These notes report only estimates from a machine-learned model of what the named methods would give, not calculations or measurements. Some random noise has been added.

If you need the binding energy (separated minus paired, all defects neutral) for one Cr atom in an interstitial position next to the Co-on-Ge substitution in SiGe, ordered as zinc blende (the real alloy is random), ML-predicted HSE06 gives 2.2 eV.
We report the ML-predicted HSE06 binding energy (separated minus paired, all defects neutral) for a complex of Ni occupying one Zr site and Li substituting for Zr at nearest-neighbour separation in monoclinic ZrO2 as 0.5 eV.
For a defect pair in AlAs (F-43m) with a vacancy left by a missing Al atom next to a single Ta atom replacing Al, the defect binding energy (pair and separate parts all uncharged, positive means bound) expected from ML-predicted HSE06 is about 2.4 eV.
System: the Na_i defect in the first coordination shell of Sc occupying one Ge site in SiGe; functional: ML-predicted HSE06; pair binding strength (energy by which the neutral pair lies below its separate neutral constituents): 1.69 eV.
In the ML-predicted r2SCAN description of the Ru_i defect at an interface site in the Y/Ge(111) stack (remark: an idealized interface), the segregation energy (best interface site versus semiconductor bulk, negative values favour pile-up) is -2.11 eV.
We report the ML-predicted r2SCAN bulk-to-interface segregation energy for interstitial Cl at the buried interface of NbGe2-covered Si(110) (remark: an idealized interface) as about -3.7 eV.
For a system consisting of the Hf_i defect at the junction of Ta2Ni (relaxed from COD 1524530) and Si(111) (remark: an idealized interface), the ML-predicted r2SCAN dopant segregation energy (positive if the dopant prefers the semiconductor interior to every interface site) is -3.64 eV.
ML-predicted r2SCAN puts the bulk-to-interface segregation energy for an extra Ag atom between lattice sites at the buried interface of Mg-covered SiGe(110) (remark: an idealized interface) at -2.4 eV.
For the work of separation of Pd-ended delafossite-type PdCoO2(0001) coated with Ni(001), with H at a coverage of 0.75 ML at the boundary (remark: not checked against measurements), ML-predicted r2SCAN yields 3.3 J/m2.
Applied to InGaZnO4 with P occupying one In site sitting right next to the S_i defect, ML-predicted HSE06 gives the neutral-pair binding energy as 2.91 eV.
Using ML-predicted HSE06, we find that the neutral-pair binding energy for a defect pair in Ge (Fd-3m) with an interstitial Au atom next to the Zn_i defect is about 1.08 eV.
Based on ML-predicted HSE06, the neutral-pair binding energy (positive when the pair is more stable than its separate neutral parts) for a substitutional P atom adjacent to substitutional Hf in Si (Fd-3m) is estimated at about 1.12 eV.
Result for a single Zn interstitial and the P-on-O substitution on neighbouring sites in litharge-type SnO, ML-predicted HSE06 level, defect-pair binding energy (all species neutral, positive for attraction): 1.8 eV.
The ML-predicted HSE06 value of the defect-defect binding energy for a defect pair in Ge (Fd-3m) with Mg on a host lattice site next to Mn on the Ge sublattice (remark: all defects neutral) is 0.82 eV.
According to ML-predicted r2SCAN+rVV10, the relaxed separation energy per unit area for Co(0001) deposited over O impurities at 7.6e14 cm⁻² on TiC(110) (rock salt structure) (remark: this method has passed no lab check, and failed one on pairs that react) equals 2.1 J/m2.
ML-predicted r2SCAN predicts the relaxed separation work for an overlayer of Rh(001) on Sc2O3(110) (bixbyite structure) with H at 13.2 atoms per nm² at the buried interface (remark: not checked against measurements) to be 0.6 J/m2.
As for the Ga-on-N substitution next to Sb occupying one O site in Si2N2O (Cmc21) (remark: all defects neutral), the pairwise binding energy with ML-predicted HSE06 comes out at 2.2 eV.
Q: What is the ML-predicted r2SCAN work of separation for the Mg(0001)-on-W-ended W2B(001) (CuAl2 structure) interface carrying H at a coverage of 0.75 ML (remark: not checked against measurements)? A: 2.2 J/m².
